Estimates, from a fitted model

Columns: ML-estimated band gap [electron-volts]; ML-estimated enthalpy of formation from the elements [eV/atom]; ML-estimated highest phonon frequency [cm⁻¹]; ML-estimated total thermal conductivity [W/(m K)]; ML-estimated Debye temperature Θ_D [K]
K4As2S7 is 2.45 -0.9 454 1.10 194
VTl3O4 is 2.56 -1.6 787 0.96 156
Rb2Li6As2S9 is 2.83 -1.0 494 1.40 256
Mg2Ge0.92Si0.08 [Fm-3m, #225] is 0.70 -0.35 270 4.40 488
Fe0.17ZrS0.25Se1.75 is 0.46 -1.4 300 1.76 239
Ga(BrO3)3 is 4.85 -0.33 890 1.94 262
Pr3BrO4 is 4.26 -3.6 493 2.89 310
MgLi2SiSe4 is 3.32 -1.2 454 2.11 257
Cs3WS4F is 3.04 -1.6 576 0.59 140
FeMn1.6Ga0.024Co0.276O4 is 1.59 -1.9 669 4.79 507
Ca2As2O7 is 5.12 -2.4 960 3.92 461
Na0.71Ag0.29Ga5S8 [Fd-3m] is 2.70 -0.9 427 1.86 282
Li0.5Zn0.21Ge1.79Ga0.5N3 [Cmc2_1, #36] is 3.49 -0.48 859 11.1 592
CrAg0.94K0.06Se2 is 0.58 -0.55 266 0.58 185
Bi0.18Y1.82Se2.73Te0.27 is 1.36 -1.9 226 0.90 242
LiIn0.4Ga0.6Se2 is 2.83 -1.0 363 3.14 246
In1.8Sb0.2Se3 is 1.67 -0.57 241 0.86 181
NaScCl4O12 is 6.53 -0.69 1124 1.55 286
Ga1.96Al0.04HgS4 is 2.89 -0.74 399 1.44 248
Ga4SnSe5.6Te1.4 is 2.01 -0.64 283 0.93 206
GeCl2 is 4.09 -0.9 310 1.57 184
KSb3Br10 is 2.78 -0.8 210 0.414 123
CaMn3O4 is 3.43 -2.3 419 5.3 535
Ga1.8In0.2S3 [Cc, #9] is 3.04 -1.0 412 1.81 295
Pb0.93Cd0.07Te is 0.34 -0.36 39.6 1.46 167
AgBi2Br7 is 2.32 -0.69 181 0.295 120
Mn0.71Zn0.29GeN2 is 2.66 -0.40 815 8.6 532
DyCu3S3 is 1.66 -1.0 327 1.12 287
AsOsSe is 0.99 -0.36 343 10.8 392
Na2O0.5Cl1.5 is 4.42 -1.9 407 2.68 300
Ru2ZnO5.9N0.1 is 0.27 -1.2 770 8.8 481
RbHgTeSe3 is 1.78 -0.48 238 0.410 136